{"formula": "HfTiIn2O7", "sg": "C2", "xc": "ML-DFT-r2SCAN", "ε_inf": 4.7}
{"formula": "Zr6Nb2O17", "sg": "C2, monoclinic", "xc": "ML-r2SCANh", "ε_inf": 5.0}
{"formula": "AuGaSiO5", "sg": "P21/m, monoclinic", "xc": "ML-DFT-r2SCAN", "optical dielectric constant calculated with r2SCAN": 3.8}
{"formula": "AcLaAs2O8", "sg": "Pnma", "xc": "ML-DFT-r2SCAN", "optical dielectric constant calculated with r2SCAN": 3.4}
{"formula": "KMgCl3", "sg": "P4/mbm", "xc": "ML-DFT-HSE06", "ε_inf": 2.7}
{"formula": "Ca3Mg2Cu2P4", "sg": "P-3m1, trigonal", "xc": "ML-DFT-HSE06", "ε_inf": 8}
{"formula": "Al4AsP3", "sg": "P-43m", "xc": "ML-HSE06, on the structure from r2SCANh", "electronic contribution to the relative permittivity at the HSE06 level": 7.4}
{"formula": "Na2Ge2TeSe2", "sg": "R-3m", "xc": "ML-DFT-r2SCAN", "ε_inf": 13}